According to an ML model of the study of a defect (r²SCAN, against HSE06's band edges, with one trapped carrier's self-interaction removed), an Al atom occupying a Ti lattice site (Al(Ti)) in rhombohedral ZnTiO₃ (R3c) (remark: further charges may be stable) has an E_f(defect) at E_F = (E_V + E_C)/2 for the most favorable chemical potentials of 0.29 eV.
At the ML-r²SCAN with HSE06 band edges level, a missing O atom (V(O)) in columbite MgNb₂O₆ (in the growth environment that most promotes this defect) (remark: further charges may be stable) shows a defect formation enthalpy with the Fermi energy at midgap of -0.07 eV.
At the ML model of the study of a defect (r²SCAN+rVV10, against HSE06's band edges) level, a Sb atom occupying a Te lattice site (Sb(Te)) in cubic LiCuTe (F4̄3m) (remark: further charges may be stable) shows an E_f(defect) at E_F = (E_V + E_C)/2 for the most favorable chemical potentials of 0.11 eV.
According to an ML model of the study of a defect (r²SCAN+rVV10, against HSE06's band edges), H at an interstitial site (Hᵢ) in tetragonal CuAlS₂ (I4̄2d) (remark: further charges may be stable) has an E_f(defect) at E_F = (E_V + E_C)/2 for the most favorable chemical potentials of 1.86 eV.